1. Zr2TaNbO8F2 (space group P222_1, orthorhombic): ML-r2SCAN clamped-ion permittivity ε∞ computed with the r2SCAN functional 4.27
2. LaZnIrSnO6 (space group Pc, monoclinic): ML-r²SCAN+U and HSE06 optical permittivity ε_opt 4.92
3. NaLiNbF7 (space group P4mm): ML-r2SCAN optical permittivity ε_opt 2.06
4. GeSe (space group Imma, orthorhombic): ML-HSE06 optical permittivity ε_opt 16.2
5. Lu2CuTl4O10 (space group P2_1/c, monoclinic): ML-r²SCAN and HSE06 optical permittivity ε_opt 5.28
6. NiBi2P2O9 (space group Pm, monoclinic): ML-HSE06, on the structure from r²SCAN HSE06 electronic dielectric constant 3.80
7. FeLa2(PO4)3 (space group C2, monoclinic): ML-r²SCAN+U and HSE06 optical permittivity ε_opt 3.12
8. ScTi2Ga2BiS10 (space group Pna2_1, orthorhombic): ML-r²SCANh optical permittivity ε_opt 8.0
9. MoO2(SeO3) (space group P21/c): ML-r2SCAN optical permittivity ε_opt 4.35
10. Y2IrSeICl6 (space group C2/c, monoclinic): ML-r²SCAN and r²SCAN+rVV10 optical permittivity ε_opt 3.95
11. B2O3 (space group R-3c, rhombohedral): ML-r2SCAN clamped-ion permittivity ε∞ computed with the r2SCAN functional 2.62
12. Ti3ZrO8 (space group Pmna): ML-r2SCAN optical permittivity ε_opt 6.24
13. RbYS4 (space group P4/nbm, tetragonal): ML-r²SCAN and r²SCAN+rVV10 optical permittivity ε_opt 5.31
14. BaLa2CoO5 (space group P4/mbm, tetragonal): ML-r2SCAN clamped-ion permittivity ε∞ computed with the r2SCAN functional 4.83
15. Ga2GeO4 (space group Ama2): ML-HSE06 optical permittivity ε_opt 3.36
16. CaBiTaO5 (space group P2_1/c, monoclinic): ML-r2SCAN optical permittivity ε_opt 4.46
17. Mg2Be3Zn3Hg2Te10 (space group C2/c, monoclinic): ML-HSE06 optical permittivity ε_opt 7.40
18. H5FeNCl (space group Cmc2_1, orthorhombic): ML-r2SCAN clamped-ion permittivity ε∞ computed with the r2SCAN functional 3.81
19. SrMnS2 (space group P21/c): ML-r²SCAN and r²SCAN+rVV10 optical permittivity ε_opt 5.11
20. TlNa2S2 (space group Imma, orthorhombic): ML-r²SCAN and HSE06 optical permittivity ε_opt 4.79
21. BaRaZr2O6 (space group Fddd): ML-HSE06 optical permittivity ε_opt 4.24
22. CsRbSe2 (space group Pmc2_1, orthorhombic): ML-r2SCAN clamped-ion permittivity ε∞ computed with the r2SCAN functional 3.73
23. Hg2SrO3 (space group Immm, orthorhombic): ML-HSE06 optical permittivity ε_opt 5.01
24. Hf3N4 (space group Pnma): ML-HSE06, on the structure from r²SCAN+rVV10 HSE06 electronic dielectric constant 8.1